# ML estimates for known or invented materials (not calculations)

ML-r²SCAN gives Li4GaP3H2O12 [P21/c] an effective mass of a hole (m*h) of 11.0 m_0. ML-r²SCAN+U+rVV10 gives K3MnCl7 [P4/mbm] an effective mass of a hole (m*h) of 4.2 m_0. ML-r²SCAN gives trigonal SrRuSbO6 [P312, #149] an effective mass of a hole (m*h) of 6.6 m_0. ML-r²SCAN+rVV10 gives monoclinic SrGaWO5 [C2/c, #15] an effective mass of a hole (m*h) of 2.95 m_0. ML-r²SCAN+rVV10 predicts that triclinic Cs4Na8ScBi3Cl24 [P-1, #2] has an effective mass of a hole (m*h) of 8.0 m_0. ML-r²SCAN+rVV10 gives CdF2·2H2O [C2/m] an effective mass of a hole (m*h) of 2.68 m_0. ML-r²SCAN+rVV10 gives monoclinic CuH14C13N7O4 [P21, #4] an effective mass of a hole (m*h) of 9.9 m_0. ML-r²SCAN gives hexagonal Zn2Ge3O8 [P63mc, #186] an effective mass of a hole (m*h) of 5.5 m_0. ML-r²SCAN+U predicts that monoclinic Ca2CuTeO6 [C2/m, #12] has an effective mass of a hole (m*h) of 4.6 m_0. ML-r²SCAN gives monoclinic La6In11NbO28 [C2, #5] an effective mass of a hole (m*h) of 6.7 m_0. ML-r²SCAN+rVV10 gives orthorhombic CsSm2CuSe4 [Cmcm, #63] an effective mass of a hole (m*h) of 0.88 m_0. ML-r²SCAN predicts that monoclinic NaAl(SeO3)2 [P21/c, #14] has an effective mass of a hole (m*h) of 3.7 m_0.